# Properties predicted by machine learning for possibly hypothetical materials

- K4ZnP2 (R-3m, No. 166): ML-r²SCAN and r²SCAN+rVV10 static ε_r 7.5
- BeMg3Se4 (Amm2, No. 38): ML-r²SCAN and r²SCAN+rVV10 static ε_r 7.1
- SrGaAu2S3 (P23, No. 195): ML-r²SCAN and r²SCAN+rVV10 static ε_r 13.9
- K3LaP2 (Ibam, No. 72): ML-r²SCAN and r²SCAN+rVV10 static ε_r 11.4
- Cs3Sc2Br9 (R-3c): ML-r²SCAN and r²SCAN+rVV10 static ε_r 7.1
- SrCeAsP (R3m, No. 160): ML-r²SCAN and r²SCAN+rVV10 static ε_r 26.2
- CaMoO4 (P2/c): ML-PBEsol+U static ε_r 14.9
- Ba23Sr8CdO32 (P4/mmm, No. 123): ML-r²SCAN+U and HSE06 static ε_r 48.9
- Ba2ZrSi2O8 (P4bm, No. 100): ML-DFT-r2SCAN static ε_r 12.9
- Al2MoS6 (C2/m, No. 12): ML-DFT-HSE06 static ε_r 20.5
- Sr2Ag2IrO6 (C2/m, No. 12): ML-DFT-HSE06 static ε_r 10.9
- CaOs2O6 (P2221): ML-r²SCAN and PBEsol+U static ε_r 36.9
- Na2PbBi2Si3O12 (Cc, No. 9): ML-DFT-r2SCAN static ε_r 16.7
- Ta3Be21Ni5Sb19 (P21): ML-r²SCAN and r²SCAN+rVV10 static ε_r 20.6
- SrCuCr2O8 (P-1, No. 2): ML-DFT-r2SCAN static ε_r 10.6
- Gd5Ga3S12 (I2_12_12_1, No. 24): ML-r²SCAN and HSE06 static ε_r 14.9
- MgCa7O8 (Cm, No. 8): ML-DFT-r2SCAN static ε_r 15.9
- Ag2ZnSiTe4 (I-42m, No. 121): ML-DFT-r2SCAN static ε_r 11.7
- YPtF7 (P2_1, No. 4): ML-r²SCAN0 static ε_r 5.76
- SrNbAsO6 (P312, No. 149): ML-DFT-r2SCAN static ε_r 16.1
- NaLiPuCr2S6 (C2/m, No. 12): ML-r²SCANh static ε_r 13.6
- Hg5Ga2Se8 (I-4m2): ML-r²SCANh static ε_r 18.1
- Be4Si2PN7 (C2, No. 5): ML-r²SCANh static ε_r 8.3
- Th4Si4Te3Se4S9 (P2_1/c, No. 14): ML-r²SCAN and r²SCAN+rVV10 static ε_r 12.8
- Ca2AlGeSi2O9F (Cmcm, No. 63): ML-DFT-r2SCAN static ε_r 9.0
- As3PO10 (Pna2_1, No. 33): ML-DFT-r2SCAN static ε_r 8.3
- Si2UTeO8 (P2_1/c, No. 14): ML-DFT-r2SCAN static ε_r 10.0
- Ca3Zr2O7 (Cmc2_1, No. 36): ML-r²SCANh static ε_r 23.6
- As2HgSe4 (R-3m, No. 166): ML-r²SCAN+rVV10 static ε_r 145
- Ag5(PO4)Mo (P-1, No. 2): ML-DFT-r2SCAN static ε_r 13.0
- Pb3GeO4 (Pm, No. 6): ML-DFT-r2SCAN static ε_r 20.2
- Na3La2(AlO3)3 (Amm2, No. 38): ML-DFT-r2SCAN static ε_r 15.9